Estimates only: a machine-learned model predicted what each named method would give, and no value below is a calculation or measurement. Some random noise has been added.

Note that the surrogate r2SCAN+rVV10 relaxed separation work for Ta(110) on Ni2Si(100) (Co2Si structure) with 5.2 atoms/nm² of boron trapped beneath the film (remark: this method has passed no lab check, and failed one on pairs that react) is 5.0 J/m^2.
For the Pd(001)-on-Sr-terminated SrSnO3(010) (orthorhombic perovskite structure) interface carrying 1.1e15 nitrogen atoms per square centimetre (remark: not checked against measurements), the surrogate r²SCAN relaxed separation work (lower of the values for leaving the impurity on the film or on the substrate) is 0.07 J/m^2.
Surrogate r2SCAN+rVV10 puts the relaxed separation energy per unit area for Rh(001) on LaPO4(010) (monazite structure) with an amount of nitrogen equivalent to 0.25 ML trapped beneath the film (remark: this method failed a lab check: a work of adhesion's change between two substrates) at 0.7 J/m^2.
We consider RuAl(110)/WC-terminated W2C(110) (ζ-Fe2N structure) with a sheet density of 1.0e15 carbon atoms per cm² between film and substrate (remark: not checked against measurements), for which the surrogate r²SCAN work of separation (relaxed separated slabs minus the joined interface, per unit area, with the impurity on its preferred side) is 2.8 J/m^2.
If you need the relaxed separation work (lower of the values for leaving the impurity on the film or on the substrate) for Pt(111) deposited over boron at a dose of 9.0e14 cm^-2 on ZrO2(001) (tetragonal zirconia structure) (remark: not checked against measurements), surrogate r²SCAN gives 1.4 J/m^2.
With the surrogate r²SCAN functional, the interfacial work of separation for Ir(111) on Pt-terminated PtCoO2(0001) (delafossite structure) with nitrogen at 3/4 monolayer coverage where the two meet (remark: not checked against measurements) works out to 2.14 J/m^2.
Entry for W(110) on B-terminated HfB2(0001) (aluminium diboride structure) with magnesium at 0.58 monolayer coverage where the two meet (remark: not checked against measurements): surrogate r²SCAN relaxed work of separation (cost per unit area of detaching the film, with the impurity on the more favourable face) = 2.1 J/m^2.
The surrogate r2SCAN+rVV10 value of the relaxed separation work (lower of the values for leaving the impurity on the film or on the substrate) for the Ta(110)/AlF3(01-12) (rhombohedral trifluoride structure) interface with phosphorus at a coverage of 0.42 ML (remark: this method failed a lab check: a work of adhesion's change between two substrates) is about 0.87 J/m^2.
For the Ag(111)/SrO-terminated SrTiO3(001) (cubic perovskite structure) interface with 1.3e15 atoms/cm² of oxygen (remark: this method failed a lab check: a work of adhesion's change between two substrates), surrogate r2SCAN+rVV10 gives the work of separation (relaxed, with the impurity staying on whichever surface gives the lower energy) as about 1.16 J/m^2.
For a layer of Pt(001) on a substrate of SrMoO4(112) (scheelite structure) with oxygen at an areal density of 12.1 nm^-2 sandwiched between them (remark: not checked against measurements), the relaxed separation work expected from surrogate r²SCAN is 0.1 J/m^2.
According to surrogate r²SCAN, the relaxed separation energy per unit area for a film of Sn(100) on PdCoO2(01-12) (delafossite structure) with 1.2e15 atoms/cm² of silicon at the interface (remark: not checked against measurements) equals 0.9 J/m^2.
With exchange and correlation described by surrogate r²SCAN, the work of separation (relaxed separated slabs minus the joined interface, per unit area, with the impurity on its preferred side) for the interface between Cu(001) and NbC(110) (rock salt structure) containing 9.7 boron atoms per square nanometre (remark: not checked against measurements) is 2.4 J/m^2.
